Machine-learning estimates for known or invented materials (not first-principles results)

ML-DD-RSH-CAM predicts that a nitrogen monovacancy in ordered Sc0.25Ga0.75N in No. 8 (remark: further charges may be stable) has an ε(+/0) − Ev of 3.24 eV.
ML-r2SCAN gives Au3NiGaMg in No. 166 a bulk modulus B0 of 122 GPa.